ML estimates for real and hypothetical materials (not simulated directly)

## KNa2Bi(111) slab (space group Fm-3m)
ML-r²SCAN+rVV10 results
ionization potential: 2.27 eV

## SnAl2O5 (space group P21/c), (011) surface
ML-r2SCAN results
ionization potential: 7.34 eV

## GaSb (space group P63mc), (10-10) surface
ML-r2SCAN results
ionization potential: 4.64 eV

## ZnAlPSe(11-20) slab (space group R3m)
ML-r²SCAN+rVV10 results
ionization potential: 5.97 eV

## Ba2WO5(010) slab (space group P2_12_12_1)
ML-r2SCAN results
ionization potential: 4.31 eV

## Ba4Tl14Ge7TeSe24(11-20) slab (space group R32)
ML-r2SCAN results
ionization potential: 4.69 eV

## LiCaAlSi3As6 (space group P-1), (01-2) surface
ML-r2SCAN results
ionization potential: 4.86 eV

## Li2TaBO4(021) slab (space group Pmma)
ML-r²SCAN+rVV10 results
ionization potential: 3.02 eV

## Ba4Mg2Ti3Bi4Pt3O24(0001) slab (space group R-3m)
ML-r2SCAN results
ionization potential: 4.07 eV

## RbF(010) slab (space group Cmcm)
ML-r2SCAN results
ionization potential: 5.87 eV

## RaGeF6 (space group R-3), (10-14) surface
ML-r2SCAN results
ionization potential: 9.36 eV

## Sn2Nb2O7 (space group P-1), (10-1) surface
ML-r2SCAN results
ionization potential: 5.73 eV

## AgBiBr4(132) slab (space group P2/m)
ML-r²SCAN+rVV10 results
ionization potential: 6.37 eV

## GaInO3(010) slab (space group P2_1/c)
ML-r2SCAN results
ionization potential: 6.84 eV

## K3W2O7Br(11-22) slab (space group P6_3/mmc)
ML-r²SCAN+rVV10 results
ionization potential: 5.97 eV

## CsNpSe2(20-23) slab (space group P6_3/mmc)
ML-r2SCAN results
ionization potential: 2.99 eV

## Ba3TeO6 (space group R-3), (11-20) surface
ML-r2SCAN results
ionization potential: 4.07 eV

## Y2NiB4O10(001) slab (space group P2_1/c)
ML-r²SCAN+U results
ionization potential: 6.46 eV

## PSbO5(22-1) slab (space group C2/c)
ML-r2SCAN results
ionization potential: 8.06 eV

## orthorhombic Ba2In2O5(121) slab
ML-r2SCAN results
ionization potential: 4.65 eV

## KYTe2(10-14) slab (space group R-3m)
ML-r2SCAN results
ionization potential: 4.81 eV

## LiCrHfS4(101) slab (space group P4_2/nnm)
ML-r²SCAN+rVV10 results
ionization potential: 5.12 eV

## LuSe2(112) slab (space group P2_1/c)
ML-r²SCAN+rVV10 results
ionization potential: 5.12 eV

## Ag2MgInF7 weberite(011) slab
ML-r2SCAN results
ionization potential: 6.52 eV